orthorhombic BaAuBi3 (Pmn21) | ML-r²SCAN+rVV10 | formation energy: -0.45 eV per atom
tetragonal BeAl2S4 (I-4) | ML-r²SCAN | electronic permittivity by r2SCAN: 4.72
a-Hf0.63Zr0.15Zn0.13B0.09O1.825 | ML-r²SCAN (remark: a learned potential made the glass) | static dielectric constant: 18.4
brownmillerite-type dicalcium aluminate | ML-r²SCAN (remark: without LO-TO splitting) | highest zone-center phonon: 847 cm⁻¹